Learned estimates of DFT results for possibly hypothetical materials

* monoclinic SrLaScZrO₆ (C2/m, no. 12): ML-LDA total (electronic + ionic) dielectric constant 35.6
* tetragonal LaSnTe (P4/nmm, no. 129): ML-HSE06 estimated band gap 0.00 eV